Estimates, from a fitted model

# ML-estimated C13 [GPa]; ML-estimated ΔH_f [eV atom⁻¹]
Cr5SiB2: 120 -0.38
KGaS2: 23.0 -1.26
Ba5CuF12: 42.6 -3.80
B2NdO6Tl: 101 -2.59
Mg0.98Co0.02O2H2: 9.1 -1.89
Mn0.98Mg0.01Ca0.007Sr0.003CO3: 75 -1.87
BaO4Tm2: 68 -3.70
Co0.98Rh0.02: 117 -0.01
B2CErMn2: 62 -0.51
W5GaB2: 217 -0.20
MgO6Si2Sr: 57 -3.33
SmAgPb3S5: 37.2 -0.90
AlAsLa2Li2O8: 71 -2.99
EuSc2: 21.4 -0.07
O2SeY2: 72 -3.57
PtB2: 208 -0.08